Machine-learning estimates, not calculations

hexagonal La<sub>2</sub>O<sub>3</sub> (P-3m1, #164), substitutional tungsten on the lanthanum site complexed with substitutional gallium on the oxygen site (W<sub>La</sub>–Ga<sub>O</sub>)
functional: ML-HSE06
remark: shallow levels aren't counted
(3+/2+) charge transition level above the VBM: 2.47 eV

zinc-blende ZnSe (F-43m), N on Se's site next to Zr on Zn's site
functional: ML-predicted HSE06
remark: shallow levels aren't counted
(+/0) charge transition level above the VBM: 2.26 eV

zinc-blende Si<sub>0.5</sub>Ge<sub>0.5</sub>, nickel in an interstitial position complexed with substitutional boron on the germanium site (Ni<sub>i</sub>–B<sub>Ge</sub>), modeled as an ordered alloy
functional: estimated HSE06
remark: shallow levels aren't counted
(+/0) charge transition level above the VBM: 0.02 eV

h-BN (P63/mmc), Br on N's site next to Y on B's site
functional: estimated HSE06
remark: shallow levels aren't counted
acceptor ionization energy (0/−): 4.98 eV

corundum (Al<sub>2</sub>O<sub>3</sub>), substitutional sulfur on the oxygen site complexed with substitutional carbon on the aluminum site (S<sub>O</sub>–C<sub>Al</sub>)
functional: ML-estimated HSE06
remark: shallow levels aren't counted
(3+/+) charge transition level above the VBM: 1.44 eV

HfSiO4 (I41/amd), Al on Hf's site next to Cd on Hf's site
functional: ML-estimated HSE06
remark: shallow levels aren't counted
acceptor ionization energy (0/−): 0.79 eV

3C-SiC (F-43m, #216), hydrogen in an interstitial position complexed with iron in an interstitial position (H<sub>i</sub>–Fe<sub>i</sub>)
functional: ML-predicted HSE06
remark: shallow levels aren't counted
(2+/+) charge transition level above the VBM: 0.96 eV

B4 ZnO, substitutional zirconium on the zinc site complexed with substitutional lanthanum on the zinc site (Zr<sub>Zn</sub>–La<sub>Zn</sub>)
functional: ML-estimated HSE06
remark: shallow levels aren't counted
(3+/2+) charge transition level above the VBM: 2.29 eV

α-quartz GeO<sub>2</sub>, hydrogen in an interstitial position complexed with substitutional carbon on the oxygen site (H<sub>i</sub>–C<sub>O</sub>)
functional: estimated HSE06
remark: shallow levels aren't counted
(+/0) charge transition level above the VBM: 2.22 eV

β-Si<sub>3</sub>N<sub>4</sub>, substitutional selenium on the nitrogen site complexed with substitutional manganese on the silicon site (Se<sub>N</sub>–Mn<sub>Si</sub>)
functional: ML-HSE06
remark: shallow levels aren't counted
(+/0) charge transition level above the VBM: 1.3 eV

monoclinic HfO2 (P21/c), C on O's site next to W on Hf's site
functional: ML-predicted HSE06
remark: shallow levels aren't counted
(6+/4+) charge transition level above the VBM: 2.02 eV

beta-Ga<sub>2</sub>O<sub>3</sub> (C2/m, #12), substitutional molybdenum on the gallium site complexed with substitutional magnesium on the gallium site (Mo<sub>Ga</sub>–Mg<sub>Ga</sub>)
functional: estimated HSE06
remark: shallow levels aren't counted
acceptor ionization energy (0/−): 3.6 eV